crystal, space group, system, theory, remark, result
orthorhombic La2Y4Sn7Ge2Te14Pd, Cmmm, -, ML-r²SCAN+D3, -, bulk modulus 49.8 GPa
cubic NaLi2P, Fm-3m, temperature: 300, ML-r²SCAN+rVV10, -, mean lattice thermal conductivity with one isotope of each element at 300 K by the Boltzmann equation in r2SCAN 3.9 W/(m K)
Na3Ca2UBe3Se9, P4mm, -, ML-HSE06, -, predicted band gap 1.71 eV
amorphous Al0.5Ta0.4Zr0.1O1.95, -, -, ML-r²SCAN+rVV10, a learned potential made the glass, density 5.77 g/cm³
cubic bismuth, Im-3m, platinum dissolved at low concentration, ML-r2SCAN, -, heat of solution from its element 0.18 eV
CdTe(110)–La interface, -, -, ML-r2SCAN, -, interface energy -3.32 J/m²
trigonal MgCdZnP2, P3m1, -, ML-r2SCAN, -, predicted band gap 0.91 eV
monoclinic InZnS2 (010) surface, Cm, from the bulk band edges, ML-r2SCAN, -, ionization energy 5.75 eV
rhombohedral MgMo6Cl14, R-3, -, ML-r²SCAN+rVV10, -, mean electron mass 13.0 m_e
orthorhombic Cu5Pd3 (141) surface, Immm, -, ML-RPBE, -, adsorption energy of O by RPBE 1.08 eV
amorphous (TiO₂)₀.₄₉₁(Sc₂O₃)₀.₁₉₈(SiO₂)₀.₃₁₁, -, -, ML-HSE06, a learned potential made the glass, predicted gap with tail states 4.38 eV
Ca2YRuO6, Pc, -, ML-HSE06, -, predicted band gap 2.79 eV
MoSe2(0001) with a WC(10-10) overlayer, -, -, ML-r²SCAN+rVV10 with HSE06 band edges, this method failed a lab check, electron barrier 1.12 eV
"largely disordered Cd3Ca/Al2O3 interface, with 4.5 interfacial O atoms per nm²", -, -, ML-r2SCAN, a learned potential made the glass; this method failed a lab check, effective work function 4.12 eV
rhombohedral ZnCd3S4, R3m, at a temperature of 300 K, ML-r2SCAN, -, isotopically pure lattice thermal conductivity 8.1 W/(m K)
La2AlO3N, P21/c, -, ML-r2SCAN, without LO-TO splitting, top optical phonon 791 cm-1
"InAsP (37.5% P)/InGaN (68.75% In) heterojunction, strained to GaAs0.3125P0.6875 (001)", -, -, ML-HSE06 + SOC, this method failed a lab check, electron barrier from the first layer into the second -0.34 eV
orthorhombic TiV2In2MoPd10, Ibam, -, ML-r2SCAN, -, plasma frequency 2.34 eV
orthorhombic EuPdHg2, Cmcm, "Pd–Eu antisite pair, charge: 0", ML-r2SCAN, -, energy to exchange two nearby atoms 1.94 eV
Re(0001) on C(0001) (graphite structure), -, -, ML-r²SCAN+rVV10, this method failed a lab check, work of separation 0.79 J/m²
ZnO(10-10)–ScGa3 interface, -, -, ML-r²SCAN with HSE06 band edges, this method failed a lab check, electron barrier -0.40 eV
"Ca0.5Pb0.5TiO3/NaNbO3 heterojunction, strained to CaSnO3 (001)", -, -, an ML model of a dielectric-dependent hybrid + SOC, this method failed a lab check, hole barrier from the first layer into the second 1.32 eV
monoclinic LaMo2O6, P21, -, ML-r²SCAN+U, -, static permittivity 23.1
Mo3O5, C2/c, -, ML-r²SCAN+U, -, energy of formation -1.90 eV/atom